Surrogate-model predictions

P6/mmm HfB2(11-20) on Pnma PtSi(101) / ML-estimated r²SCAN+rVV10 / work of separation: 3.83 J/m²
hafnium disilicide (010) [Cmcm] grown on NbRu(110) [P4/mmm] / ML-estimated r²SCAN+rVV10 / work of separation: 4.91 J/m²
interface between hafnium(0001) and fluorite-type nickel disilicide (111) / ML-estimated r²SCAN+rVV10 (remark: this method has passed no lab check, and failed one on pairs that react) / work of separation: 3.67 J/m²
Pm-3m MgAg(100) on P63/mmc AuSn(10-11) / ML-estimated r²SCAN+rVV10 / work of separation: 2.16 J/m²
I4/m Hf5Te4(110) on Fm-3m Au(100) / ML-estimated r²SCAN+rVV10 / work of separation: 1.86 J/m²
NbIr3(111) [Pm-3m] grown on platinum(111) [Fm-3m] / ML-estimated r²SCAN+rVV10 / work of separation: 5.38 J/m²
niobium disilicide (0001) [P6_222] grown on CuAu(001) [P4/mmm] / ML-estimated r²SCAN+rVV10 / work of separation: 3.58 J/m²
zirconium tritelluride (001) [P2_1/m] grown on NaRhO2(10-14) [R-3m] / ML-estimated r²SCAN+rVV10 (remark: this method failed a lab check: work of separation) / work of separation: 0.81 J/m²